Estimates, from a fitted model

# ML-estimated band gap [electron volts]; ML-estimated static dielectric constant; ML-estimated melting temperature [kelvin]; ML-estimated enthalpy of formation [eV per atom]
Zn0.87Mn0.13Ga2Se4: 2.4 10.0 1339 -0.79
CaSiGeO5 (space group C2/c): 5.9 13.0 1643 -2.86
Cu1.93Zn0.9212Cd0.0588Si1.03Se4: 2.2 9.7 1253 -0.53
B2FeTe: 0.9 15.5 1448 -0.10
Li2Bi2SiS6: 1.7 32.1 1040 -0.80
K3GdAlAs3: 1.3 12.8 1263 -0.84
K3WClO4 (space group P4/nmm): 5.1 6.1 1115 -2.30
Rb1.3K0.7Gd4Cu4S9: 2.0 15.0 1421 -1.61